At the ML-DFT-r2SCAN level, InAlAs2(110) contacted by ScGa2 shows a specific interfacial energy of 0.4 J m⁻².